- lead(II) oxide (PbO) (space group Pbcm), thallium at the lead position, Δμ at the growth limit of lowest defect ΔHf: ML-r2SCAN+rVV10 with HSE06 band edges (remark: further charges may be stable) defect formation enthalpy with the Fermi energy at midgap 0.24 eV
- InSbS (space group Pm), interstitial H, in the growth that favours it most: ML-r2SCAN+rVV10 with HSE06 band edges (remark: further charges may be stable) defect formation enthalpy with the Fermi energy at midgap 1.45 eV
- yttrium aluminium monoclinic (YAM), silver at the aluminum position, Δμ at the growth limit of lowest defect ΔHf: ML-r2SCAN with HSE06 band edges (remark: further charges may be stable) defect formation enthalpy with the Fermi energy at midgap 1.98 eV
- HgBe3Te4 (space group P-43m), Hg on Be's site, in the growth that favours it most: ML-r2SCAN with HSE06 band edges (remark: further charges may be stable) defect formation enthalpy with the Fermi energy at midgap 0.08 eV
- zinc telluride (ZnTe) (space group P63mc), copper at the zinc position, Δμ at the growth limit of lowest defect ΔHf: ML-r2SCAN+rVV10 with HSE06 band edges (remark: further charges may be stable) defect formation enthalpy with the Fermi energy at midgap -0.31 eV
- C11H9N5S (space group P-1), missing nitrogen atom, Δμ at the growth limit of lowest defect ΔHf: ML-r2SCAN with HSE06 band edges (remark: further charges may be stable) defect formation enthalpy with the Fermi energy at midgap 1.25 eV
- TeSO4 (space group Cc), antimony at the tellurium position, Δμ at the growth limit of lowest defect ΔHf: ML-r2SCAN with HSE06 band edges (remark: further charges may be stable) defect formation enthalpy with the Fermi energy at midgap 0.25 eV
- Bi2Te2S (space group Pnma), nickel at the bismuth position, Δμ at the growth limit of lowest defect ΔHf: ML-r2SCAN+rVV10 with HSE06 band edges (remark: further charges may be stable) defect formation enthalpy with the Fermi energy at midgap 1.33 eV